Estimates from a network trained on simulations for real and hypothetical materials (not first-principles results).

We ran ML-r2SCAN on the Sc5Mo (010) surface (C2/m, no. 12) and found that its work function is 3.44 eV.
When SrPdZn4 (Cmcm, no. 63) is calculated with ML-r²SCAN+rVV10, the shear modulus is 22.0 GPa.
We ran ML-r²SCAN+rVV10 on Cd11HgTe9Se3 (P1, no. 1) and found that its predicted band gap is 0.86 eV.
We ran an ML model of a learned potential on non-crystalline gallium-arsenic-tellurium-sulfur (7 at.% Ga, 22 at.% As, 6 at.% Te and 65 at.% S) and found that its density is 3.07 g/cm³.